Neural-network predictions (not simulated directly):

| compound | symmetry | theory | remark | result |
|---|---|---|---|---|
| Nb$_{3}$Ga$_{2}$ deposited on InGaAs$_{2}$(110) | - | ML-r2SCAN with HSE06 band edges | this method failed a lab check | electron barrier -0.13 eV |
| hexagonal Ba$_{3}$Al$_{2}$Si$_{3}$ | P-62m, no. 189 | ML-r²SCAN | - | bulk modulus 39.9 GPa |
| amorphous Si56Ti32Ta12 oxynitride with 30% N | - | ML-r²SCAN | a learned potential made the glass | formation energy -2.31 eV/atom |
| monoclinic BaCuNb$_{2}$O$_{7}$ | P2$_{1}$/c, no. 14 | ML-HSE06 | - | electronic permittivity 4.55 |